Formula	Space group	Functional	Result
RbLaCu2F8	I422	ML-r²SCAN shifted to the HSE06 gap	static refractive index n(0) 1.491
CaLa2Ga2	P4/mbm	ML-DFT-r2SCAN	ε″ (interband, 5 eV) 7.01
monoclinic scandium rhenium silicide (Sc₂ReSi₂)	C2/m, #12	ML-DFT-r2SCAN	ε″ (interband, 1.25 eV) 21.9
austinite AsCaHO₅Zn	-	ML-DFT-r2SCAN	integrated intensity of the strongest infrared absorption band 1026 km/mol
tetragonal Pt₁₂Al₃Sn intermetallic	P4/mmm, #123	ML-DFT-r2SCAN	luminous transmittance of a 10 nm thick film 10.3 %
triclinic C₁₆H₁₅FeN₄O₃S	P1̄, #2	ML-r²SCAN+rVV10	B/G 2.44
CsGdPdO3	C2/m	ML-DFT-r2SCAN	estimated smallest direct band-gap energy E_g,dir 1.05 eV
BaCo2GeN	Cmcm	ML-DFT-r2SCAN	maximum sphere-projected spin moment 1.26 μB